# Neural-network predictions for materials that may not exist (not simulated directly)

formula; symmetry; method; remark; highest-frequency Γ mode without LO–TO splitting [1/cm]
La5Sn2Ge; Pbam; ML-r²SCAN; without LO-TO splitting; 153
KInF₄; Pnma, #62; ML-r²SCAN; without LO-TO splitting; 546
SmTiSbO₆; P-31c, #163; ML-r²SCAN; without LO-TO splitting; 717
ordered Mg₀.₅Zn₀.₅O; C2/c, #15; ML-r²SCAN; without LO-TO splitting; 575
RbAg₂VO₄; I-42m, #121; ML-r²SCAN; without LO-TO splitting; 811
Cu₃VTe₂Se₂; Cmm2, #35; ML-r²SCAN; without LO-TO splitting; 336
W₁₁MoO₃₆; P1, #1; ML-r²SCAN; without LO-TO splitting; 1118
RbIn₈As₇Te₂; P-4m2, #115; ML-r²SCAN+rVV10; without LO-TO splitting; 223